Output of a DFT surrogate for possibly hypothetical materials (not simulated directly):

ML-r2SCAN gives RhCo4GaZn15Gd2 (No. 6) a plasma energy of 2.58 eV.
ML-r2SCAN predicts that YPd2Al9 (P6/mmm) has a plasma energy of 4.30 eV.